Under ambient conditions, CdSnSb2 [I-42d] has an ML-estimated lattice contribution to the thermal conductivity of 4.9 W/(m K).